Rough figures, taken from calculations and perturbed at random

Formula, Symmetry, System, Theory, Remark, Result
α-quartz SiO2, P3221, As on Si's site next to C on O's site, approximate hybrid DFT (HSE06), As_Si–C_O can rearrange into a lower defect, binding energy (positive if they attract) (As_Si(0) + C_O(0) → As_Si–C_O(0)) 3.14 eV
AlN, -, v(N)-Hᵢ associate, approximate hybrid DFT (HSE06), -, transition level below conduction band (0/-1) 0.84 eV
bixbyite In₂O₃, No. 206, Al(In)-N(O) associate, approximate hybrid DFT (HSE06), -, transition level above valence band (+2/+1) 2.51 eV
monoclinic HfO₂, -, Ca(Hf)-W(Hf) associate, approximate hybrid DFT (HSE06), the host may rearrange around Ca_Hf(0), binding energy (positive if they attract) (between neutral defects) 4.97 eV
zinc blende BN, -, C(N)-v(N) associate, approximate hybrid DFT (HSE06), C_N–v_N can rearrange into a lower defect; v_N can rearrange into a lower defect, binding energy (positive if they attract) (C_N(0) + v_N(+2) → C_N–v_N(+2)) 2.03 eV
α-quartz GeO₂, No. 152, N(O)-P(Ge) associate, approximate hybrid DFT (HSE06), -, transition level above valence band (+2/+1) -0.02 eV
ZrO₂, No. 14, "diffusion of Zr-site Hf via Zr vacancies, monoclinic, charge state -4", approximate DFT (r2SCAN), -, migration barrier (along [0 0 1]) 3.27 eV
ordered Hf₀.₅Zr₀.₅O₂, No. 7, "Sr(Hf)-W(Hf) associate, an ordered alloy", approximate hybrid DFT (HSE06), -, binding energy (positive if they attract) (Fermi level at mid-gap) 0.54 eV
wurtzite GaN, P63mc, Fe on Ga's site next to Sc on Ga's site, approximate hybrid DFT (HSE06), -, binding energy (positive if they attract) (Fe_Ga(0) + Sc_Ga(0) → Fe_Ga–Sc_Ga(0)) -0.14 eV
4H-SiC, -, Al(Si)-F(C) associate, approximate hybrid DFT (HSE06), -, binding energy (positive if they attract) (Al_Si(-1) + F_C(+3) → Al_Si–F_C(+2)) 2.13 eV
Ru, P63/mmc, "N migration by the interstitial mechanism, hcp", approximate DFT (r2SCAN), -, migration barrier (along [0 0 1]) 1.09 eV
hexagonal La2O3, P-3m1, Sr on La's site next to a vacancy of La, approximate hybrid DFT (HSE06), the host may rearrange around Sr_La–v_La(-2), transition level above valence band (-2/-4) 1.34 eV